Task: estimate the ML-r2SCAN+U result for the (011) surface of Ga2O3 (Cmcm).
Answer: ionization energy 7.93 eV

Q: What does ML-r2SCAN give for a (0001) slab of CuLaO₂ (No. 166)?
A: The ionization energy is 4.15 eV.

Q: What does ML-r2SCAN+U give for a (3-1-21) slab of Ti₂MnMgO₆ (No. 148)?
A: The ionization energy is 5.81 eV.

Task: estimate the ML-r2SCAN+U+rVV10 result for a (110) slab of Mo₄La₅O₁₆ (No. 89).
Answer: ionization energy 3.67 eV

Q: What does ML-r2SCAN give for a (100) slab of Al₂Mn₃F₁₂ (No. 230)?
A: The ionization energy is 6.71 eV.

Task: estimate the ML-r2SCAN+rVV10 result for a (10-14) slab of SiBSb₅O₁₁ (No. 166).
Answer: ionization energy 5.85 eV

Q: What does ML-r2SCAN+rVV10 give for the (111) surface of ZnTe (F-43m)?
A: The ionization energy is 5.32 eV.

Q: What does ML-r2SCAN+rVV10 give for a (10-11) slab of Zn₄NaP₃ (No. 166)?
A: The ionization energy is 3.86 eV.

Task: estimate the ML-r2SCAN+rVV10 result for the (001) surface of LiPF6·H2O (Imma).
Answer: ionization energy 8.80 eV

Task: estimate the ML-r2SCAN+rVV10 result for a (011) slab of Tl₂RbBO₃ (No. 62).
Answer: ionization energy 4.30 eV

Task: estimate the ML-r2SCAN+U+rVV10 result for a (11-20) slab of Co(OH)F (cobalt hydroxide fluoride) (No. 160).
Answer: ionization energy 5.27 eV

Task: estimate the ML-r2SCAN+rVV10 result for the (102) surface of RbMgAs (P4/nmm).
Answer: ionization energy 3.03 eV